Estimates from a network trained on simulations for possibly hypothetical materials.

We ran ML-r2SCAN on the neutral copper vacancy in Cu4SiP8 (space group I41/a, #88) (copper-rich environment) and found that its E_f is 1.08 eV. When the neutral oxygen vacancy in Eu4Si4Bi2As2O9 (space group Pmm2, #25) (oxygen-rich environment) is calculated with ML-r2SCAN, the E_f is 5.44 eV. We ran ML-r²SCAN+U on the neutral oxygen vacancy in potassium manganese titanium oxide (K2Mn2Ti2O7) (space group P-31m, #162) (oxygen-rich environment) and found that its E_f is 5.99 eV. We ran ML-r2SCAN on the neutral palladium vacancy in Sc-Ni-Pd-Zn compound ScNiPdZn (space group F-43m, #216) (palladium-rich environment) and found that its E_f is 1.33 eV. When the neutral arsenic vacancy in tantalum diarsenide (space group P21/c, #14) (arsenic-rich environment) is calculated with ML-r2SCAN, the E_f is 2.79 eV. We ran ML-r²SCAN+rVV10 on the neutral calcium vacancy in calcium zinc telluride (CaZnTe2) (space group I-42d, #122) (calcium-rich environment) and found that its E_f is 4.66 eV. When the neutral nitrogen vacancy in lanthanum nickel indium nitride (La3Ni2In2N3) (space group I4/mmm, #139) (nitrogen-rich environment) is calculated with ML-r2SCAN, the E_f is 1.83 eV. We ran ML-r2SCAN on the neutral gallium vacancy in Mg-Ga compound Mg5Ga6 (space group Cmmm, #65) (gallium-rich environment) and found that its E_f is 0.66 eV.